Estimates, from a fitted model

# ML-estimated band gap E_g [eV]; ML-estimated formation enthalpy [eV/atom]
Nd2MnS5 | 1.60 -1.86
SrVNO2 | 1.78 -2.32
SnI0.02Se0.98 | 0.91 -0.44
Bi2I3.95Br0.05O13 | 3.32 -0.58
Zn1.26Sn0.74N2 (P6_3mc) | 1.50 -0.14
Co0.5Fe0.5BaO3 | 0.77 -2.15
Sc0.79Ga0.21N | 1.98 -1.76
ordered Zn0.5Cd1.5SeCl2 | 2.85 -1.12